Estimates, from a fitted model

Columns: ML-estimated Debye characteristic temperature [K]; ML-estimated formation enthalpy [eV per atom]; ML-estimated mean atomic volume [Å³/atom]; ML-estimated highest phonon frequency [cm⁻¹]
CrRh₀.₈₅Ni₀.₁₅Bi₃ 130 -0.13 23.7 220
Sc9Sn4 330 -0.71 23.1 260
Co₀.₃Ru₀.₇ 490 0.07 12.88 260
VPRh₂ 350 -0.71 13.03 390
Pt₀.₁S₀.₉Au 140 -0.04 21.1 390
RhVSb 290 -0.40 17.72 250
GdOTbS₂ 300 -2.9 19.56 460
Y₁₅PbN₁₁ 420 -1.6 17.35 500
Cr₀.₂₃Mo₀.₇₇B₂ 780 -0.40 8.46 910
Sr₂MnZn₂As₂N₂ 280 -0.74 17.89 570
Ti₃AlInN 480 -0.9 14.83 560
Sb₁.₉₆Sn₀.₀₄Te₃ 160 -0.13 31.9 160
Y₃SiH₂ 410 -0.8 18.72 760
Ba₂Cu₂Mg 160 -0.08 30.5 210
Li3EuCu2As3 280 -0.72 17.65 340
DyTiCo₁₁ 380 -0.14 12.73 340
BeGeAs₂ 410 -0.21 19.59 560
SmInF 230 -2.2 21.6 280
YbTbV₂O₈ 420 -3.2 13.38 930
VSi2Ru2 430 -0.58 13.26 470
MgZnFeAs₂ 290 -0.42 18.56 310
Mo₀.₉₅Zr₀.₀₅B₂ 770 -0.45 8.68 880
Ta₀.₁₂Hf₀.₈₈ 190 -0.03 21.8 150
Dy₀.₀₈Nb₀.₉₂ 250 -0.02 18.81 230